Values estimated by a neural network.

Task: estimate the ML-DFT (r2SCAN) result for Re₃As₇ (space group Im-3m, cubic).
Answer: interband ε2 (3 eV) 23.8

Q: What does ML-DFT (r2SCAN) give for Sr₂Ca₄Al₄Zn₃Ag₂ (space group R3, rhombohedral)?
A: The interband ε2 (3 eV) is 7.38.